Estimated by a model fitted to DFT

[surrogate HSE06] SiC (F-43m), Cr hopping via vacancies, 3C, on Si's site, paired with a vacancy of Si, charge +1: diffusion barrier = 5.77 eV
[surrogate r2SCAN] bixbyite Sc2O3, Be(i), q = +2: diffusion barrier = 1.79 eV